# Neural-network predictions

Crystal  Symmetry  Case  Method  Remark  Result
cubic zinc indate  Fd-3m  indium-on-zinc antisite  ML-HSE06  further charges may be stable  (+/0) thermodynamic transition level above the valence band edge 2.93 eV
β-Al0.75In0.25GaO3/β-(Al0.25Ga0.75)2O3 heterojunction, (001) orientation, at the in-plane lattice constant of β-Al1.5In0.5O3  -  -  an ML model of a dielectric-dependent hybrid + spin-orbit coupling  this method failed a lab check  barrier height for holes going from β-Al0.75In0.25GaO3 to β-Al0.5Ga1.5O3 -0.06 eV
BaO-terminated barium stannate (001) (cubic perovskite type)–rhenium(0001) interface  -  -  ML-r2SCAN+rVV10 with HSE06 band edges  -  Φ_Bn -0.46 eV
YScTe2SeS  P1  at 300 K  ML-r2SCAN  -  lattice thermal conductivity without isotope scattering 1.22 W m-1 K-1
SrAl2As2O7  R-3  -  ML-r2SCAN+D4  -  static dielectric constant 7.8
dicobalt silicide on top of silicon(110), with segregated B  -  -  ML-r2SCAN with HSE06 band edges  this method failed a lab check  Φ_Bn 0.63 eV
In2O3-SiO2-ZnO glass (molar ratio 26.6:50.6:22.8)  -  -  ML-r2SCAN+rVV10  a learned potential made the glass  energy of formation ΔE_f -2.28 eV/atom
Sc2O3-doped Al2O3 glass (19 mol% Sc2O3)  -  -  ML-r2SCAN+rVV10  a learned potential made the glass  modulus of elasticity in tension 150 GPa
Mg3InFeO6  R3m  at 300 K  ML-r2SCAN  -  lattice thermal conductivity without isotope scattering 23.3 W m-1 K-1
B2TeS2  P1  -  ML-r2SCAN+rVV10  without LO-TO splitting  highest-frequency Γ mode without LO–TO splitting 815 cm^-1
PdSn on top of aluminum nitride (10-10)  -  -  ML-r2SCAN  -  interface energy 2.32 J m-2
cubic Au2 Ti3 Zn2 Zr9  Pm-3  -  ML-r2SCAN  -  ω_p 2.17 eV
Sr4CaO5  I4/m  O vacancy, in the growth that favours it most  ML-r2SCAN with HSE06 band edges  further charges may be stable  formation energy for E_F in the middle of the band gap -0.69 eV
Ta2O5-Al2O3-HfO2 glass (molar ratio 44.3:29.6:26.1)  -  -  ML-r2SCAN+rVV10  a learned potential made the glass  density 6.81 g/cm³
orthorhombic Gd3 O7 V1  C2221  thulium dopant on a vanadium site, growth conditions giving the lowest defect formation energy  ML-r2SCAN with HSE06 band edges  further charges may be stable  formation energy for E_F in the middle of the band gap 1.54 eV
lead(100)/titanium trisulfide monolayer  -  -  ML-r2SCAN+rVV10 with HSE06 band edges  this method failed a lab check  Φ_Bn 0.20 eV
tetragonal B1 C1 Ge4 Mn14  I-4m2  -  ML-PBEsol  -  formation energy from the elements -0.10 eV/atom
monoclinic strontium magnesium tungstate  P21/c  tungsten-on-magnesium antisite  ML-r2SCAN with HSE06 band edges  further charges may be stable  (+/0) thermodynamic transition level above the valence band edge 4.16 eV
lanthanum indate (100) (orthorhombic perovskite type)–gold(111) interface  -  -  ML-r2SCAN+rVV10 with HSE06 band edges  -  Φ_Bn 2.10 eV
AmZrSbO6  P312  -  ML-HSE06  -  optical permittivity ε_opt 3.88
tetragonal Ge3 In1 Mn1 Pd3 Sc4  I-4m2  -  ML-r2SCAN  -  bulk modulus 107 GPa
Sb2Si3O9  P63/m  -  ML-r2SCAN  -  bulk modulus 47.4 GPa
SrAs(10-10)/barium stannate (110) interface  -  -  ML-r2SCAN+rVV10  this method failed a lab check  interfacial work of separation 1.85 J m-2
monoclinic Al1 Ga1 Pt2  P21  -  ML-r2SCAN+rVV10  -  formation energy from the elements -0.88 eV/atom